At the ML-r2SCAN+rVV10 with HSE06 band edges level, TiS₂/monolayer PtTe₂ (remark: this method failed a lab check) shows an Ec − EF at the interface of 1.0 eV.